Surrogate-model predictions

| crystal | symmetry | system | method | remark | result |
|---|---|---|---|---|---|
| crystalline InGaZnO4, with Ga and Zn ordered in rows | - | nearest-neighbor pair of substitutional Sr on the Zn sublattice and substitutional Se on the O sublattice | ML-predicted HSE06 | shallow levels aren't counted | E(+1/0) − E_VBM 1.08 eV |
| AlN | P63mc | Be migration by the interstitial mechanism, wurtzite, charge 0 | ML-predicted r2SCAN | - | long-range migration barrier 1.35 eV |
| SnO | P4/nmm | +2 state of interstitial Cr atoms, tetragonal | estimated HSE06 | - | activation energy for migration 0.82 eV |
| ferroelectric orthorhombic HfO2 | - | F_i-H_i pair | ML-estimated HSE06 | shallow levels aren't counted | energy of the 0/-2 transition above the valence band top 4.22 eV |
| beta-Ga2O3 | - | Be on the Ga sublattice directly beside F at an interstitial site | surrogate HSE06 | - | energy gain upon Be_Ga(0) + F_i(0) → Be_Ga–F_i(0) 0.99 eV |
| silicon | - | As_Si substitutional defect adjacent to Ni occupying one Si site | estimated HSE06 | - | binding energy of the 0 complex 0.77 eV |
| AlAs | F-43m | Sr migration by the interstitial mechanism, zinc-blende, charge +2 | ML-predicted r2SCAN | - | migration barrier 1.59 eV |
| rutile TiO2 | P42/mnm | La_Ti-Li_Ti pair | ML-estimated HSE06 | - | pair binding energy (La_Ti(+1) + Li_Ti(-1) → La_Ti–Li_Ti(0)) 0.94 eV |
| wurtzite GaN | - | Hf substituting for Ga in the first coordination shell of Hf on the Ga sublattice | ML-predicted HSE06 | shallow levels aren't counted | transition level above valence band (+2/+1) 2.99 eV |
| ZrO2 | - | Ag interstitial [+2], tetragonal | ML-estimated r2SCAN | - | migration energy 1.88 eV |
| α-quartz SiO2 | - | P on O's site next to interstitial Si | ML-predicted HSE06 | shallow levels aren't counted | +1/-1 level relative to the VBM 6.03 eV |
| rutile SnO2 | - | titanium in place of one tin atom paired with interstitial cobalt | ML-predicted HSE06 | - | binding energy (positive if they attract) (Fermi level at the valence band's top) 0.23 eV |
| rhombohedral LaAlO3 | R-3c | Hf on Al's site next to W on Al's site | ML-estimated HSE06 | - | stabilization energy of the pair in Hf_Al(+1) + W_Al(0) → Hf_Al–W_Al(+1) 0.18 eV |
| 4H-SiC | - | complex of Pd on the Si sublattice and substitutional F on the C site at nearest-neighbour separation | surrogate HSE06 | shallow levels aren't counted | thermodynamic charge transition level (+1/0) from the valence band 1.66 eV |
| Y3Al5O12 | Ia-3d | interstitial C atoms, q = -2, garnet | ML-estimated r2SCAN | - | hopping barrier for long-range diffusion 1.32 eV |
| bulk hexagonal BN | - | Ti on B's site next to interstitial Co | estimated HSE06 | - | binding energy associated with Ti_B(0) + Co_i(+1) → Ti_B–Co_i(+1) 0.9 eV |
| zinc-blende InP | - | interstitial Cr atom in the +2 charge state | surrogate r2SCAN | - | migration barrier 0.98 eV |
| germanium | - | Cl on Ge's site next to interstitial O | estimated HSE06 | - | binding energy (positive if they attract) (Cl_Ge(+2) + O_i(0) → Cl_Ge–O_i(+2)) 0.61 eV |
| diamond | - | Fe atom at an interstitial site in the +2 charge state | ML-estimated HSE06 | - | migration barrier 2.26 eV |
| HfSiO4 | I41/amd | As-on-O substitution immediately neighbouring one Re atom in place of a host Hf atom | ML-HSE06 | - | defect-pair binding energy for As_O(+3) + Re_Hf(+3) → As_O–Re_Hf(+6) -1.97 eV |
| Al2O3 | R-3c | interstitial Ru atoms carrying total charge +3, corundum | surrogate r2SCAN | - | migration enthalpy 4.1 eV |
| In0.5Ga0.5As, with In and Ga in alternate (001) planes (the real alloy is mostly random) | - | diffusing Fe interstitials with charge +3 | ML-HSE06 | - | hopping barrier for long-range diffusion 0.84 eV |
| hexagonal La2O3 | - | Mg on La's site next to interstitial K | estimated HSE06 | - | binding energy for all-neutral constituents 5.06 eV |
| c-In2O3 | - | Mn replacing an In atom paired with W replacing an In atom | ML-predicted HSE06 | - | binding energy in the neutral charge state 0.24 eV |